AgCuMgSiTe4 [I-4], (102) surface by ML-r²SCAN+rVV10 -> specific surface energy 0.49 J/m^2
yttrium (0001)/silicon nitride (10−10) (β-silicon nitride structure) stack by ML-r²SCAN+rVV10 with HSE06 band edges -> Schottky barrier Φ_n 3.01 eV
amorphous Al50Zr36Si14 oxynitride with 24% N by ML-r²SCAN+rVV10 (remark: a learned potential made the glass) -> modulus of elasticity in tension 148 GPa
RhCuB [Fdd2], (010) facet by ML-r2SCAN -> WF 4.89 eV
La2O(CN2)2 [C2/c], T = 300 K by ML-r2SCAN -> phonon thermal conductivity of the isotopically pure crystal 3.5 W m⁻¹ K⁻¹
Na4Mg3H10 [I4/mmm] by ML-r2SCAN -> average electron effective mass 0.55 m_e
V4MoRh2O [I4/mmm], (100) facet by ML-r2SCAN -> WF 4.12 eV
AuZn on In2AsP(110) by ML-r²SCAN with HSE06 band edges (remark: this method failed a lab check) -> Schottky barrier Φ_n 0.08 eV
SmMnSi [P4/nmm], (106) facet by ML-r2SCAN -> WF 3.39 eV
1L-WSe2 covered by a-Ir2Y2O7 by ML-r²SCAN with hybrid band edges (remark: a learned potential made the glass; this method failed a lab check) -> conduction band offset (Ir2Y2O7 minus WSe2) 1.08 eV
orthorhombic scandium monogermanide (111) on trigonal BaMg2Sb2 (0001) by ML-r²SCAN+rVV10 (remark: this method failed a lab check) -> W_sep 0.98 J/m^2
Bi2Sb2P12S18O15 [P2_1/m] by ML-HSE06, on the structure from r²SCAN -> high-frequency dielectric constant (HSE06) 4.01
In6PtCu2 [C2] by ML-r2SCAN -> plasma frequency 5.84 eV
PbMgO3 [Pbam], niobium-for-magnesium substitution by ML-HSE06 (remark: further charges may be stable) -> E(+/0) - E_VBM 2.09 eV
LaRhGaSn [R3m] by ML-HSE06 -> predicted band gap 0.00 eV
barium stannate–LaxY1−xScO3 (x = 0.5) heterointerface, strained to LaSc0.75In0.25O3 (001) by an ML model of a dielectric-dependent hybrid with spin–orbit coupling (remark: this method failed a lab check) -> conduction band offset of La0.5Y0.5ScO3 with respect to BaSnO3 3.44 eV
BeSi3As2 [I4_122] by ML-r2SCAN -> electronic dielectric constant 13.1
Sr4Se3Po [P2/c] by ML-r²SCAN+rVV10 -> effective mass of holes 0.70 m_e
Nb4Fe2PtRh [C2/m] by ML-PBEsol -> ρ(300 K) 46.1 uOhm cm
cubic holmium monotelluride (100) on cubic silicon (100) by ML-r²SCAN+rVV10 (remark: this method failed a lab check) -> W_sep 1.53 J/m^2
KTa0.75Sb0.25O3/Ba0.5Sr0.5ZrO3 on KSbO3(001) by an ML model of a dielectric-dependent hybrid with spin–orbit coupling (remark: this method failed a lab check) -> valence band offset of KTa0.75Sb0.25O3 with respect to Ba0.5Sr0.5ZrO3 -0.09 eV
MnIn [R-3m], (10-11) surface by ML-r2SCAN -> specific surface energy 0.89 J/m^2
Ba3Br5Cl [C2/c] by ML-r²SCAN+rVV10 -> effective mass of holes 2.97 m_e
cobalt disilicide (111)/1L-PbI2 junction by ML-r²SCAN+rVV10 with HSE06 band edges (remark: this method failed a lab check) -> Schottky barrier Φ_n 0.74 eV